Formula; Functional; Remark; Band offset CBM(second layer) − CBM(first layer) [eV]
β-(Al₀.₇₅In₀.₂₅)₂O₃/β-AlGaO₃ heterojunction grown on β-Al₀.₂₅Ga₁.₇₅O₃(001); an ML model of a dielectric-dependent hybrid + spin-orbit coupling; this method failed a lab check; 0.12
Sr₀.₅Ca₀.₅SnO₃/NaNbO₃ heterojunction grown on Sr₀.₅Pb₀.₅Zr₀.₇₅Ge₀.₂₅O₃(001); an ML model of a dielectric-dependent hybrid + spin-orbit coupling; this method failed a lab check; -0.57
PbTiO3/LaScO3 on KTaO3(001); an ML model of a dielectric-dependent hybrid + spin-orbit coupling; this method failed a lab check; 2.81
Ba₀.₅Sr₀.₅Sn₀.₂₅Ge₀.₇₅O₃/Sr₀.₅Pb₀.₅TiO₃ heterojunction grown on Sr₀.₅Pb₀.₅HfO₃(001); an ML model of a dielectric-dependent hybrid + spin-orbit coupling; this method failed a lab check; 1.47
K₀.₅Na₀.₅NbO₃/Ba₀.₅Ca₀.₅HfO₃ heterojunction grown on Ba₀.₅Ca₀.₅ZrO₃(001); an ML model of a dielectric-dependent hybrid + spin-orbit coupling; this method failed a lab check; 2.58
KSbO₃/K₀.₅Na₀.₅TaO₃ heterojunction grown on YSc₀.₂₅In₀.₇₅O₃(001); an ML model of a dielectric-dependent hybrid + spin-orbit coupling; this method failed a lab check; 2.63
BaZrO3/NaSbO3 on NaSbO3(001); an ML model of a dielectric-dependent hybrid + spin-orbit coupling; this method failed a lab check; -2.14
β-Al0.5Ga1.5O3/β-Al1.5In0.5O3 on β-AlGaO3(010); an ML model of a dielectric-dependent hybrid + spin-orbit coupling; this method failed a lab check; 0.24